Surrogate-model predictions for known or invented materials (not calculations)

[ML-r2SCAN meta-GGA] Co1 Hf1 Ni1 P2 (I4̄m2): ratio of absorption cross-section to particle volume for a small sphere suspended in water at wavelengths of 400 to 700 nm = 14.1 μm²/μm³
[ML-r2SCAN meta-GGA] Ba3 Br20 Ge2 Rb10 (P2₁2₁2): Young modulus = 19.1 GPa
[ML-r2SCAN+SOC] Al1 F6 Fr1 Tl2 (R3̄m): band gap Eg including spin-orbit coupling (r2SCAN) = 4.81 eV
[ML-r2SCAN+rVV10] Ge1 Pt1 S2 Sc4 (P2/m): stiffness coefficient c66 = 54.8 GPa
[ML-r2SCAN meta-GGA] Na3 O6 Rh1 Tl2 (C2/m): E_coh = 3.69 eV/atom
[ML-r2SCAN meta-GGA] As2 Si1 Sr1 (P2₁/c): stiffness coefficient c44 = 23.4 GPa
[ML-r2SCAN meta-GGA] Er2 Ni12 Si7 (P6̄m2): stiffness coefficient c44 = 79.6 GPa
[ML-r2SCAN+U] O6 Pt2 Ru1 (P3̄1m): density of states at the Fermi energy including spin-orbit interaction = 0.199 per eV per atom
[ML-r2SCAN meta-GGA] Mg2InGa4Co3Ru24 (P4/mmm): fraction of incident sunlight absorbed by an opaque specimen = 28.5 %
[ML-r2SCAN meta-GGA] Ca2AlGeP (P21/m): energy separation between the two highest valence bands = 0.356 eV
[ML-r2SCAN meta-GGA] Cu1 Pd1 Ti1 Zn1 (F4̄3m): interband imaginary permittivity ε″ at 1.25 eV = 22.6
[ML-r2SCAN meta-GGA] C1 N2 Ti4 (Pbam): unscreened Drude plasma energy = 3.09 eV
[ML-r2SCAN+rVV10] O4 S1 Zr1 (P2/m), at 300 K: cutoff frequency for 50% of the phonon heat transport = 66.5 cm-1
[ML-r2SCAN+U] Bi1 Fe1 O6 S1 (P3̄1c), at 300 K: thermal diffusivity of the lattice = 1.34 mm²/s
[ML-r2SCAN meta-GGA] Cu1 Sc1 Si1 (Pnma): volumetric mass density = 4.89 g cm⁻³
[ML-r2SCAN meta-GGA] Ga1 Li1 Mg9 N2 Rh1 (I4/mmm): interband imaginary permittivity ε″ at 5 eV = 4.89
[ML-r2SCAN meta-GGA] Al5 Cu1 Sb2 (Pnna): cohesive energy with SOC = 3.28 eV/atom
[ML-r2SCAN meta-GGA] Cu4 La1 Sr1 (Pmmm): stiffness coefficient c66 = 21.5 GPa
[ML-r2SCAN meta-GGA] Ca6 O8 Zr1 (Fm3̄m): below-gap reflectance = 0.088
[ML-r2SCAN+U] Co17Ag2Br7O28F8 (P3m1): phonon free energy at 200 K = 50.3 meV/atom
[ML-r2SCAN meta-GGA] B1 Cr1 Ir4 La2 (P6̄m2): optical reflectivity R at 633 nm = 57.8 %
[ML-r2SCAN meta-GGA] Ca2 Cu1 P1 (Amm2): average sound speed v_avg = 3.62 km s⁻¹
[ML-r2SCAN+rVV10] YHgTe2 (P-421m), at 300 K: CV per unit volume = 1.32 MJ/(m³ K)
[ML-r2SCAN shifted to the HSE06 gap+SOC] Ca1 F4 Pb1 (Pnma): direct-transition absorption onset at α = 1 × 10⁴ cm⁻¹ = 5.80 eV